compound; space group; case; method; remark; E(0/+) - E_VBM [eV]
orthorhombic perovskite PZO; Pbam; Ba_Zr center; ML-r2SCAN with HSE06 band edges; further charges may be stable; 0.60
Sn₃Na₂Rb₄Te₃Se₆; Cm; Sn_Na center; ML-r2SCAN+rVV10 with HSE06 band edges; further charges may be stable; 1.49